These calculated values have been blurred a little, so none is exact

Crystal, Space group, System, Theory, Remark, Result
beta-Ga2O3, -, complex formed by a Fe substitutional on Ga and a Zn substitutional on Ga, approximate HSE06, -, association energy for EF = Ev + Eg/2 (positive = bound) -0.13 eV
diamond cubic Si, Fd-3m, B on Si's site next to Ge on Si's site, approximate HSE06, -, "association energy for p-type limit, EF = Ev (positive = bound) 0.02 eV"
monoclinic HfO2, #14, complex formed by a Ti substitutional on Hf and Li at an interstitial site, approximate HSE06, -, association energy for neutral defects (positive = bound) 2.18 eV
baddeleyite (O2Zr), -, complex formed by a F substitutional on O and a Ga substitutional on Zr, approximate HSE06, -, association energy for (F_O-Ga_Zr)^{+} from F_O^{+} + Ga_Zr^{0} (positive = bound) 0.37 eV
bixbyite In2O3, #206, complex formed by a Ge substitutional on In and a Ti substitutional on In, approximate HSE06, -, association energy for (Ge_In-Ti_In)^{2+} from Ge_In^{+} + Ti_In^{+} (positive = bound) -0.32 eV
4H-SiC, P63mc, Al on Si's site next to F on C's site, approximate HSE06, -, association energy for neutral defects (positive = bound) 4.14 eV
wurtzite GaN, P63mc, Ca on Ga's site next to S on N's site, approximate HSE06, -, association energy for (Ca_Ga-S_N)^{0} from Ca_Ga^{-} + S_N^{+} (positive = bound) 0.51 eV
AlN, -, complex formed by a Ca substitutional on Al and a S substitutional on N, approximate HSE06, -, association energy for (Ca_Al-S_N)^{0} from Ca_Al^{-} + S_N^{+} (positive = bound) 0.55 eV
GaInO4Zn, #10, "complex formed by a Mg substitutional on Zn and an In-site vacancy, ordered alloy phase", approximate HSE06, Mg_Zn–v_In(-2) can rearrange into a lower defect; Mg_Zn–v_In can rearrange into a lower defect, association energy for (Mg_Zn-V_In)^{2-} from Mg_Zn^{0} + V_In^{2-} (positive = bound) 0.53 eV